Please note that all values here are machine-learned estimates of the indicated method's results, not actual calculations or measurements. Some random noise has been added.

The table lists the ML-r2SCAN meta-GGA solute segregation energy (energy with the dopant at its preferred interface site less that with it in the semiconductor) for one C atom in an interstitial position at the interface of Si(001) with an overlayer of ZrNi2Si2 (relaxed from COD 1530965) (remark: an idealized interface) as -2.31 eV.
The relaxed work of adhesion for the Al(001)/TaSi2(11-21) (C40 type) interface with H at 10.4 atoms per nm² (remark: this method has passed no lab check, and failed one on pairs that react), according to ML-r²SCAN+rVV10, is 1.32 J m⁻².
ML-HSE06 hybrid DFT puts the binding energy for neutral pair from neutral constituents (positive means attraction) for the Nb_i–Sb_As pair in zinc-blende gallium arsenide at 0.3 eV.
Going by ML-r²SCAN+rVV10, the relaxed work of adhesion for the Cu(111)/HfO2(111) (baddeleyite structure) junction incorporating B at 10.3 atoms per nm² (remark: this method failed a lab check: a work of adhesion's change between two substrates) should be about 0.84 J m⁻².
Within ML-r2SCAN meta-GGA, the interfacial work of separation for the K(110)/GaN(10-10) (wurtzite type) junction incorporating 5.7 Zr atoms per square nanometre (remark: not checked against measurements) comes to 0.5 J m⁻².
We consider an overlayer of CuAu(101) on MoB(112) (α-MoB type) with F at a coverage of 0.42 ML at the buried interface (remark: not checked against measurements), for which the ML-r2SCAN meta-GGA impurity-modified work of separation is about 0.7 J m⁻².
For the relaxed work of separation (cost per unit area of detaching the film, with the impurity on the more favourable face) for the Ag(111)/SrO-terminated SrTiO3(001) (cubic perovskite type) interface with 1.2e15 atoms/cm² of Zr (remark: not checked against measurements), the ML-r2SCAN meta-GGA value is about 2.01 J m⁻².
Result for a B interstitial adjacent to vanadium on the Ge site in zinc-blende SiGe (ordered alloy structure), ML-HSE06 hybrid DFT level, binding energy E$_b$ for neutral defects (positive if bound): 2.1 eV.
For the work of separation (relaxed separated slabs minus the joined interface, per unit area, with the impurity on its preferred side) for the W(110)/N-terminated TaN(11-21) (ε-TaN structure) stack with 10.7 atoms/nm² of C between the layers (remark: not checked against measurements), the ML-r2SCAN meta-GGA value is about 2.4 J m⁻².
Question: For the Mg$_{B}$–Ta$_{i}$ pair in cubic boron monoarsenide, what is the E$_{bind}$ for neutral defects (isolated defects minus complex) in ML-HSE06 hybrid DFT? Answer: about 2.0 eV.
The short answer is that the ML-r2SCAN meta-GGA segregation energy (energy change on moving the dopant from inside the semiconductor to its most stable interface site) for one Sn atom in place of a host Ge atom sitting between the Re film and the Ge(001) surface (remark: an idealized interface) is -0.4 eV.
For a carbon–yttrium defect pair (C_Ge–Y_Si) in zinc-blende SiGe (compositionally ordered alloy), the ML-HSE06 hybrid DFT complex binding energy for neutral pair from neutral constituents (positive = bound) is 1.6 eV.
Our ML-HSE06 hybrid DFT estimate of the binding energy (positive if they attract) (between neutral defects) for Mn at an interstitial site complexed with Se-site Sb in ZnSe (zinc(II) selenide) is about 2.7 eV.
At the ML-r2SCAN meta-GGA level, the relaxed film-substrate work of separation for Bi(0001) on WO3(-101) (monoclinic tungsten trioxide type) with 14.1 atoms of S per square nanometre trapped beneath the film (remark: not checked against measurements) is about 0.1 J m⁻².
